According to ML-r2SCAN with spin–orbit coupling, F5OSrV in #57 has a conduction-electron spin splitting of 0.0 meV.
At the ML-r2SCAN with spin–orbit coupling level, Cr2O8RbY in #119 shows a conduction-electron spin splitting of 0.0 meV.
At the ML-r2SCAN with spin–orbit coupling level, AgKPRb in #11 shows a conduction-electron spin splitting of 0.0 meV.
At the ML-r2SCAN with spin–orbit coupling level, AgAl2CuS4 in #82 shows a conduction-electron spin splitting of 0.0 meV.
According to ML-r2SCAN with spin–orbit coupling, Br4InK2Na in #118 has a conduction-electron spin splitting of 0.8 meV.
At the ML-r2SCAN with spin–orbit coupling level, Br2CClCsF4 in #82 shows a conduction-electron spin splitting of 0.8 meV.
According to ML-r2SCAN with spin–orbit coupling, BaBe2Fe2O6 in #70 has a conduction-electron spin splitting of 0.0 meV.
According to ML-r2SCAN with spin–orbit coupling, BaHgOP2 in #147 has a conduction-electron spin splitting of 0.0 meV.
At the ML-r2SCAN with spin–orbit coupling level, H2ILiS in #148 shows a conduction-electron spin splitting of 0.0 meV.
At the ML-r2SCAN with spin–orbit coupling level, B11Cl2H10N2 in #9 shows a conduction-electron spin splitting of 0.0 meV.
At the ML-r2SCAN with spin–orbit coupling level, C2H6Hg3I6N2O2 in #58 shows a conduction-electron spin splitting of 0.0 meV.
According to ML-r2SCAN with spin–orbit coupling, B3O8Rb2Sb in #14 has a conduction-electron spin splitting of 0.0 meV.
At the ML-r2SCAN with spin–orbit coupling level, Br4Cs2I2Np in #139 shows a conduction-electron spin splitting of 0.0 meV.
According to ML-r2SCAN with spin–orbit coupling, ScTl2Cr3Ag6F20 in P-1 has a conduction-electron spin splitting of 0.0 meV.
At the ML-r2SCAN with spin–orbit coupling level, Ag8S6Si in #44 shows a conduction-electron spin splitting of 0.0 meV.
At the ML-r2SCAN with spin–orbit coupling level, IMgPo in #12 shows a conduction-electron spin splitting of 0.0 meV.